Estimated by a model fitted to DFT

compound	symmetry	case	functional	remark	position of the -1/-2 level above the VBM [eV]
monoclinic HfO2	P21/c	nearest-neighbor pair of interstitial Co and B in place of one Hf atom	ML-predicted HSE06	shallow levels aren't counted	4.82